These calculated values have been blurred a little, so none is exact

Task: estimate the approximate HSE06 result for Sn on Hf's site next to W on Hf's site in monoclinic HfO2 (P21/c).
Answer: binding energy (positive if they attract) (Sn_Hf(0) + W_Hf(+2) → Sn_Hf–W_Hf(+2)) 0.42 eV

Task: estimate the approximate HSE06 result for the F_O–Sc_Hf complex in ordered Hf0.5Zr0.5O2 (Pc) (an ordered alloy).
Answer: binding energy (positive if they attract) (F_O(-1) + Sc_Hf(-1) → F_O–Sc_Hf(-2)) 0.14 eV

Task: estimate the approximate HSE06 result for Be on Al's site next to Si on Al's site in wurtzite AlN (P63mc) (remark: at or just beyond a band edge in HSE06).
Answer: transition level above valence band (0/-2) 6.06 eV

Q: What does approximate HSE06 give for the B_Si–Be_Si complex in 4H-SiC?
A: The transition level above valence band (-2/-3) is 1.98 eV.

Q: What does approximate HSE06 give for the Mg_Zn–W_In complex in InGaZnO4 (P2/m) (an ordered alloy) (remark: Mg_Zn–W_In(+3) may not be converged)?
A: The transition level above valence band (+3/+2) is 1.9 eV.

Q: What does approximate HSE06 give for the Ge_Si–Li_i complex in c-Si?
A: The binding energy (positive if they attract) (Fermi level at mid-gap) is -0.05 eV.

Task: estimate the approximate HSE06 result for interstitial F (F_i) diffusion in rock-salt MgO (singly negative).
Answer: migration barrier (in all three dimensions) 0.86 eV

Task: estimate the approximate HSE06 result for the F_O–Y_Zr complex in monoclinic ZrO2 (P2_1/c).
Answer: binding energy (positive if they attract) (between neutral defects) 4.83 eV

Task: estimate the approximate HSE06 result for the Mg_Al–Si_Al complex in theta-Al2O3.
Answer: transition level above valence band (0/-2) 6.75 eV

Task: estimate the approximate HSE06 result for the Hf_Ge–H_i complex in alpha-quartz GeO2.
Answer: binding energy (positive if they attract) (between neutral defects) 0.1 eV

Q: What does approximate r2SCAN give for interstitial Ge (Ge_i) diffusion in diamond-cubic C (doubly positive)?
A: The migration barrier (in all three dimensions) is 4.94 eV.

Task: estimate the approximate HSE06 result for the Al_Si–H_i complex in zircon (ZrSiO4).
Answer: binding energy (positive if they attract) (Al_Si(0) + H_i(+1) → Al_Si–H_i(+1)) 0.56 eV

Task: estimate the approximate HSE06 result for interstitial H next to interstitial H in rhombohedral LaAlO3 (R-3c).
Answer: binding energy (positive if they attract) (H_i(+1) + H_i(+1) → H_i–H_i(+2)) -0.02 eV

Task: estimate the approximate HSE06 result for Be on Ga's site next to Zn on Ga's site in zinc-blende GaSb (F-43m).
Answer: binding energy (positive if they attract) (Fermi level at the valence band's top) -0.64 eV

Task: estimate the approximate HSE06 result for the C_N–P_Si complex in Si2N2O (Cmc2_1).
Answer: binding energy (positive if they attract) (between neutral defects) 4.25 eV

Q: What does approximate HSE06 give for F on O's site next to a vacancy of O in β-Ga2O3 (C2/m)?
A: The binding energy (positive if they attract) (Fermi level at mid-gap) is -0.37 eV.

Task: estimate the approximate HSE06 result for As on N's site next to interstitial N in wurtzite GaN (P63mc) (remark: As_N–N_i(+3) has rearranged away from the named sites).
Answer: binding energy (positive if they attract) (As_N(+1) + N_i(+2) → As_N–N_i(+3)) 1.88 eV

Q: What does approximate HSE06 give for the P_S–V_S complex in molybdenite (MoS2) (P6_3/mmc) (remark: P_S–v_S(-2) has its parts in two layers; P_S–v_S(-3) has its parts in two layers)?
A: The transition level above valence band (-2/-3) is 0.81 eV.

Task: estimate the approximate r2SCAN result for vacancy-mediated Sc diffusion on the Ti sublattice in anatase TiO2 (net charge -5) (remark: The guest and the vacancy have formal charges of one sign, so they may repel, and be kept together only by the definition).
Answer: migration barrier (within the (1 0 -1) plane) 2.03 eV

Q: What does approximate HSE06 give for B migration by the interstitial mechanism in GaP (F-43m) (zinc-blende, charge -1)?
A: The migration barrier (in all three dimensions) is 0.66 eV.

Task: estimate the approximate HSE06 result for Mg on Ga's site next to interstitial H in zinc-blende GaAs (F-43m).
Answer: transition level above valence band (0/-2) 1.19 eV

Task: estimate the approximate HSE06 result for the Na_Ca–V_F complex in cubic CaF2.
Answer: transition level above valence band (0/-1) 8.43 eV

Q: What does approximate HSE06 give for the C_Ge–V_Ge complex in diamond-cubic Ge?
A: The transition level above valence band (-2/-3) is 0.15 eV.

Task: estimate the approximate r2SCAN result for interstitial Sb (Sb_i) diffusion in cuprite Cu2O (singly positive) (remark: The lowest form's or the saddle's largest moves, in the smaller cell and then in HSE06, add up to over 0.8 Å, so HSE06's value is less sure; In HSE06, in the smaller cell, the end of a hop relaxed to below the form that HSE06's barrier counts from, so that barrier may be too low by about 0.2 eV).
Answer: migration barrier (in all three dimensions) 0.5 eV